# Predictions of a model fitted to DFT for real and hypothetical materials (not first-principles results)

We ran ML-r²SCAN and r²SCAN+rVV10 on KInCl4 (potassium indium chloride) in P2_12_12_1 and found that its electronic permittivity is 2.7.
When PbClF in P4/nmm is calculated with ML-DFT-r2SCAN, the electronic permittivity is 4.3.
When KSrAsWO6 in F-43m is calculated with ML-DFT-PBEsol, the electronic permittivity is 6.2.
When CdSiN2 in Pna21 is calculated with ML-DFT-HSE06, the electronic permittivity is 5.1.